formula & theory & remark & Schottky barrier to the conduction band [eV] \\
\hline
Co2Si on ZnO(000-1) & ML-r²SCAN with HSE06 band edges & this method failed a lab check & -0.11 \\